Formula & Theory & Remark & Result \\
\hline
BiScO3/CaZrO3 on AgTa0.25Sb0.75O3(001) & an ML model of a dielectric-dependent hybrid + spin-orbit coupling & this method failed a lab check & VBM of BiScO$_3$ relative to CaZrO$_3$ 1.30 eV \\
Na$_{0.5}$Ag$_{0.5}$Ta$_{0.5}$Nb$_{0.5}$O$_3$/LaAlO$_3$ heterojunction, coherently strained to (001)-oriented Sr$_{0.5}$Pb$_{0.5}$SnO$_3$ & an ML model of a dielectric-dependent hybrid + spin-orbit coupling & this method failed a lab check & VBM of Na$_{0.5}$Ag$_{0.5}$Ta$_{0.5}$Nb$_{0.5}$O$_3$ relative to LaAlO$_3$ 0.40 eV \\
β-AlGaO3/β-Al0.75In0.25GaO3 on β-Ga2O3(010) & an ML model of a dielectric-dependent hybrid + spin-orbit coupling & this method failed a lab check & VBM of β-AlGaO$_3$ relative to β-Al$_{0.75}$In$_{0.25}$GaO$_3$ -0.02 eV \\
β-Al$_{1.25}$In$_{0.25}$Ga$_{0.5}$O$_3$/β-(In$_{0.25}$Ga$_{0.75}$)$_2$O$_3$ heterojunction, coherently strained to (010)-oriented β-Ga$_2$O$_3$ & an ML model of a dielectric-dependent hybrid + spin-orbit coupling & this method failed a lab check & VBM of β-Al$_{1.25}$In$_{0.25}$Ga$_{0.5}$O$_3$ relative to β-In$_{0.5}$Ga$_{1.5}$O$_3$ -0.18 eV \\
Ca$_{0.5}$Pb$_{0.5}$Zr$_{0.5}$Hf$_{0.5}$O$_3$/LaScO$_3$ heterojunction, coherently strained to (001)-oriented GdAlO$_3$ & an ML model of a dielectric-dependent hybrid + spin-orbit coupling & this method failed a lab check & VBM of Ca$_{0.5}$Pb$_{0.5}$Zr$_{0.5}$Hf$_{0.5}$O$_3$ relative to LaScO$_3$ 1.13 eV \\
PbHfO3/BaSnO3 on LaInO3(001) & an ML model of a dielectric-dependent hybrid + spin-orbit coupling & this method failed a lab check & VBM of PbHfO$_3$ relative to BaSnO$_3$ 1.21 eV \\
PbHf$_{0.75}$Ti$_{0.25}$O$_3$/YSc$_{0.5}$In$_{0.5}$O$_3$ heterojunction, coherently strained to (001)-oriented Ca$_{0.5}$Pb$_{0.5}$Sn$_{0.5}$Ti$_{0.5}$O$_3$ & an ML model of a dielectric-dependent hybrid + spin-orbit coupling & this method failed a lab check & VBM of PbHf$_{0.75}$Ti$_{0.25}$O$_3$ relative to YSc$_{0.5}$In$_{0.5}$O$_3$ 0.97 eV \\
β-(Al$_{0.625}$Ga$_{0.375}$)$_2$O$_3$/β-Al$_{0.75}$In$_{0.5}$Ga$_{0.75}$O$_3$ heterojunction, coherently strained to (001)-oriented β-AlIn$_{0.25}$Ga$_{0.75}$O$_3$ & an ML model of a dielectric-dependent hybrid + spin-orbit coupling & this method failed a lab check & VBM of β-Al$_{1.25}$Ga$_{0.75}$O$_3$ relative to β-Al$_{0.75}$In$_{0.5}$Ga$_{0.75}$O$_3$ -0.36 eV \\
Sr$_{0.5}$Pb$_{0.5}$TiO$_3$/LaGa$_{0.25}$Sc$_{0.75}$O$_3$ heterojunction, coherently strained to (001)-oriented PbHfO$_3$ & an ML model of a dielectric-dependent hybrid + spin-orbit coupling & this method failed a lab check & VBM of Sr$_{0.5}$Pb$_{0.5}$TiO$_3$ relative to LaGa$_{0.25}$Sc$_{0.75}$O$_3$ 0.94 eV \\
β-Al0.75Ga1.25O3/β-Al0.25In0.25Ga1.5O3 on β-Al0.5In0.5GaO3(001) & an ML model of a dielectric-dependent hybrid + spin-orbit coupling & this method failed a lab check & VBM of β-Al$_{0.75}$Ga$_{1.25}$O$_3$ relative to β-Al$_{0.25}$In$_{0.25}$Ga$_{1.5}$O$_3$ -0.02 eV \\
YGa$_{0.75}$Sc$_{0.25}$O$_3$/LaAl$_{0.75}$Ga$_{0.25}$O$_3$ heterojunction, coherently strained to (001)-oriented YGa$_{0.75}$Sc$_{0.25}$O$_3$ & an ML model of a dielectric-dependent hybrid + spin-orbit coupling & this method failed a lab check & VBM of YGa$_{0.75}$Sc$_{0.25}$O$_3$ relative to LaAl$_{0.75}$Ga$_{0.25}$O$_3$ -0.16 eV \\
NaSbO$_3$/Na$_{0.5}$Ag$_{0.5}$TaO$_3$ heterojunction, coherently strained to (001)-oriented PbHfO$_3$ & an ML model of a dielectric-dependent hybrid + spin-orbit coupling & this method failed a lab check & VBM of NaSbO$_3$ relative to Na$_{0.5}$Ag$_{0.5}$TaO$_3$ -0.65 eV \\
β-Ga$_2$O$_3$/β-(Al$_{0.625}$Ga$_{0.375}$)$_2$O$_3$ heterojunction, coherently strained to (001)-oriented β-Al$_{0.25}$Ga$_{1.75}$O$_3$ & an ML model of a dielectric-dependent hybrid + spin-orbit coupling & this method failed a lab check & VBM of β-Ga$_2$O$_3$ relative to β-Al$_{1.25}$Ga$_{0.75}$O$_3$ 0.19 eV \\
Sr$_{0.5}$Pb$_{0.5}$SnO$_3$/LaGaO$_3$ heterojunction, coherently strained to (001)-oriented SrTiO$_3$ & an ML model of a dielectric-dependent hybrid + spin-orbit coupling & this method failed a lab check & VBM of Sr$_{0.5}$Pb$_{0.5}$SnO$_3$ relative to LaGaO$_3$ 0.74 eV \\
LaScO3/SrZr0.25Ti0.75O3 on SrZr0.5Hf0.5O3(001) & an ML model of a dielectric-dependent hybrid + spin-orbit coupling & this method failed a lab check & VBM of LaScO$_3$ relative to SrZr$_{0.25}$Ti$_{0.75}$O$_3$ -0.26 eV \\
SrZr$_{0.5}$Ti$_{0.5}$O$_3$/KTa$_{0.5}$Sb$_{0.5}$O$_3$ heterojunction, coherently strained to (001)-oriented Ba$_{0.5}$Sr$_{0.5}$Sn$_{0.5}$Ge$_{0.5}$O$_3$ & an ML model of a dielectric-dependent hybrid + spin-orbit coupling & this method failed a lab check & VBM of SrZr$_{0.5}$Ti$_{0.5}$O$_3$ relative to KTa$_{0.5}$Sb$_{0.5}$O$_3$ 0.34 eV \\